- MgB7(011) (Imma) on an YPtSb(110) (F-43m) substrate, coincidence cell 3: ML-r²SCAN+rVV10 with HSE06 band edges valence band lineup (film measured from the substrate) -1.05 eV
- Sc2HfZr3N6 [C2/m], (20-5) surface: ML-DFT (PBEsol) electron work function 2.18 eV
- SrBa(SO4)2(100) surface [Pmmn]: ML-DFT (r2SCAN) E_vac − E_VBM 6.92 eV
- Ba2Ca2TiSe5O20 [P-1], T/K = 300: ML-DFT (r2SCAN) isotope-pure lattice thermal conductivity (LTC) 1.11 W/mK
- strontium titanium oxide SrTi4O9 [Pmmn], Sr vacancy hopping, ion charge: 2, path: the easiest: ML-r²SCAN on a learned potential's paths activation energy for migration 1.61 eV
- Pm-3n W(100) on C2/m In2Si2O7(010): ML-r²SCAN+rVV10 with HSE06 band edges (remark: this method failed a lab check) n-type Schottky barrier 0.65 eV
- magnesium beryllium sulfide MgBe7S8 [C2], P_S defect, growth conditions most conducive to defect formation: ML-r²SCAN with HSE06 band edges (remark: further charges may be stable) defect formation energy at mid-gap 0.95 eV
- intermetallic Mn2PtAl [F-43m]: ML-DFT (r2SCAN) G 47.5 GPa
- ZrNCl monolayer supported on Ru(0001): ML-r²SCAN+rVV10 with HSE06 band edges (remark: this method failed a lab check) n-type Schottky barrier 0.10 eV
- SrB3(VO4)3 [Imma]: ML-r²SCAN+U average electron effective mass 4.2 m_e
- InGaAs (50% In)/In0.4375Ga0.5625As0.5625P0.4375 heterojunction, pseudomorphic on GaAs0.1875P0.8125(001): ML-HSE06 with spin–orbit coupling (remark: this method failed a lab check) valence band lineup (first layer measured from the second layer) 0.29 eV
- La4CoSc3W4O24 [Cc]: ML-r²SCAN+rVV10 G 69 GPa
- In0.625Ga0.375As0.5625P0.4375/InP on Ge(110): ML-HSE06 with spin–orbit coupling (remark: this method failed a lab check) valence band lineup (first layer measured from the second layer) 0.26 eV
- Pbcn W2C(101) on Fm-3m ZrO2(111): ML-r²SCAN+rVV10 (remark: this method failed a lab check) interfacial work of separation 2.10 J/m2
- potassium carbide KC8 [Fddd], (001) facet: an ML model of the study of adsorption in HSE06+D4 (starting from r²SCAN's structures) HSE06+D4 adsorption energy of hydrogen -0.14 eV
- HScNi [Pnma]: ML-DFT (r2SCAN) formation energy per atom -0.51 eV/atom
- Ru2Si deposited on Ge(111): ML-r²SCAN with HSE06 band edges (remark: this method failed a lab check) n-type Schottky barrier 0.66 eV
- Ba8CaInCu3Pd3 [P2]: ML-r²SCAN+rVV10 bulk modulus B0 20.3 GPa
- zinc phosphide ZnP2 [P2_1/c], O_P defect: ML-hybrid DFT (HSE06) (remark: further charges may be stable) charge-state transition level (−1/0) referenced to the VBM 0.92 eV
- Zn3Mo2O9(001) (P2_1/m) on a MoTe2(0001) (P6_3/mmc) substrate: ML-r²SCAN+rVV10 with HSE06 band edges valence band lineup (film measured from the substrate) -1.98 eV
- Ca5Pt2 [C2/c]: ML-DFT (r2SCAN) G 16.3 GPa
- YAu deposited on Ge(110): ML-r²SCAN with HSE06 band edges (remark: this method failed a lab check) n-type Schottky barrier 0.48 eV
- ZnCdTe (18.75% Zn)/In0.25Al0.75As0.75Sb0.25 heterojunction, pseudomorphic on GaSb(001): ML-HSE06 with spin–orbit coupling (remark: this method failed a lab check) valence band lineup (first layer measured from the second layer) 0.01 eV
- non-crystalline In0.67Hf0.33O1.67: ML-DFT (r2SCAN) (remark: a learned potential made the glass) εs 17.5
- Rh [P6/mmm], dilute Y solute: ML-DFT (r2SCAN) heat of solution ΔH_sol from the pure element -1.27 eV
- non-crystalline Zr0.48Hf0.37La0.15O1.93: ML-DFT (r2SCAN) (remark: a learned potential made the glass) εs 22.4
- strontium yttrium oxide SrY2O4 [P4_122]: ML-DFT (r2SCAN) bulk modulus B0 122 GPa
- PbSe(100) (Fm-3m)/ZnS(110) (F-43m) junction: ML-r²SCAN+rVV10 (remark: this method failed a lab check) interfacial work of separation 0.35 J/m2
- intermetallic Ru2AgZn9 [P4/mmm]: ML-DFT (r2SCAN) plasma energy ħω_p 4.36 eV
- lanthanum gold germanide La3Au2Ge7 [R-3m]: ML-DFT (r2SCAN) plasma energy ħω_p 3.60 eV
- non-crystalline Ta0.74Hf0.1Al0.08Y0.08O2.29: ML-r²SCAN+rVV10 (remark: a learned potential made the glass) density ρ 7.38 g/cm3
- NaBr(100) (Fm-3m) on a SrO(100) (Fm-3m) substrate: ML-r²SCAN+rVV10 with HSE06 band edges valence band lineup (film measured from the substrate) -1.30 eV